Estimates for ideal, clean interfaces

| crystal | theory | remark | work of separation W_sep [J m-2] |
|---|---|---|---|
| monoclinic ZrTe3(10-1) deposited on cubic TiIr3(110) | ML-estimated r2SCAN+rVV10 | - | 3.01 |
| α-Tl(0001) deposited on tetragonal InGaAs2(001) [zincblende (100)] | ML-estimated r2SCAN+rVV10 | this method failed a lab check: work of separation | 0.73 |
| orthorhombic CaCl2(010) deposited on L-Mg2NF(001) | ML-estimated r2SCAN+rVV10 | - | 0.47 |
| cubic Ti2C(100) deposited on tetragonal Ba2CaWO6(001) | ML-estimated r2SCAN+rVV10 | this method failed a lab check: work of separation | 3.01 |
| Im-3m Cr(110) on Fd-3m HfMo2(110) | ML-estimated r2SCAN+rVV10 | - | 3.98 |
| cubic SrMg(111) deposited on tetragonal Ba3In2O6(001) | ML-estimated r2SCAN+rVV10 | this method failed a lab check: work of separation | 1.43 |
| A15 W(111) deposited on orthorhombic CaH2(001) | ML-estimated r2SCAN+rVV10 | this method failed a lab check: work of separation | 2.5 |
| cubic YPd3(111) deposited on hexagonal Be(0001) | ML-estimated r2SCAN+rVV10 | - | 3.43 |